{"compound": "amorphous (SiO₂)₀.₅₀₅(SrO)₀.₄₄₂(Al₂O₃)₀.₀₅₃", "method": "ML-HSE06", "remark": "a learned potential made the glass", "predicted electronic gap counting tail states [eV]": 5.34}
{"compound": "monoclinic NiPt₈Ru₂", "space_group": "#12", "method": "ML-r2SCAN", "predicted energy gap [eV]": 0.00}